Machine-learning estimates, not calculations

CuZn(110) deposited on rutile-structured TiO2(101) by ML-predicted r²SCAN+rVV10 (remark: this method failed a lab check: a work of adhesion's change between two substrates) -> work of separation 0.94 J/m²
Be(0001) on CaCO3(10−14) (calcite structure) by ML-predicted r²SCAN+rVV10 (remark: this method failed a lab check: a work of adhesion's change between two substrates) -> work of separation 0.68 J/m²
MoGe2(001) (Pnma)/Ga2O3(100) (C2/m) by ML-predicted r²SCAN+rVV10 (remark: this method failed a lab check: work of separation) -> work of separation 0.99 J/m²
CdTe(100) (F-43m)/ZnF2(110) (P42/mnm) by ML-predicted r²SCAN+rVV10 -> work of separation 0.42 J/m²
BaTiO3(010) (Amm2)/SrF2(110) (Fm-3m) by ML-predicted r²SCAN+rVV10 -> work of separation 0.91 J/m²
Pm-3m SrMg(110) on Pmn21 Te2SO7(010) by ML-predicted r²SCAN+rVV10 (remark: this method failed a lab check: work of separation) -> work of separation 1.27 J/m²
Pm-3m VTc(111) on R-3m TlSbTe2(0001) by ML-predicted r²SCAN+rVV10 (remark: this method failed a lab check: work of separation) -> work of separation 1.59 J/m²
TiN(001) deposited on YB2(10−11) by ML-predicted r²SCAN+rVV10 (remark: this method has passed no lab check, and failed one on pairs that react) -> work of separation 2.04 J/m²